Learned estimates of DFT results (not first-principles results):

## K2AgCu3O6 (space group C2/m)
ML-r²SCAN+U results
incompressibility: 55 GPa

## Pb4GeS5 (space group I4)
ML-r²SCAN+rVV10 results
incompressibility: 46 GPa

## Ba2PdCuGa4 (space group Amm2)
ML-r²SCAN results
incompressibility: 52 GPa

## Ni3TeS2 (space group Cc)
ML-r²SCAN+rVV10 results
incompressibility: 71 GPa

## Nb6ZnGe3C4 (space group Pnma)
ML-r²SCAN+rVV10 results
incompressibility: 200 GPa

## MgMn2MoO6 (space group Ibca)
ML-r²SCAN+U results
incompressibility: 145 GPa

## Sr4Ca28TlPb7Au24 (space group P4/mmm)
ML-r²SCAN results
incompressibility: 48 GPa

## Y6PN2S2 (space group C2/m)
ML-r²SCAN+rVV10 results
incompressibility: 102 GPa

## Np2Fe3Al (space group P6_3/mmc)
ML-GGA-PBEsol results
incompressibility: 164 GPa

## Li4AgCl5 (space group Immm)
ML-r²SCAN+rVV10 results
incompressibility: 38 GPa

## GeSiP2 (space group R3m)
ML-r²SCAN+rVV10 results
incompressibility: 41 GPa

## Ba3IrZn2 (space group Cmcm)
ML-r²SCAN results
incompressibility: 21 GPa

## Ti5Cr5Sn10O28 (space group C2)
ML-GGA-PBEsol results
incompressibility: 68 GPa

## CoHf3Te6 (space group R-3)
ML-r²SCAN results
incompressibility: 47 GPa

## TaWF6 (space group R32)
ML-r²SCAN+U results
incompressibility: 21 GPa

## CdV13N18 (space group P-1)
ML-r²SCAN+U results
incompressibility: 192 GPa